Machine-learning estimates for real and hypothetical materials (not calculations)

Calculations on the (310) surface of Ta3Mn [Pm-3n] with ML-r2SCAN+rVV10 yield a work function of 4.12 eV.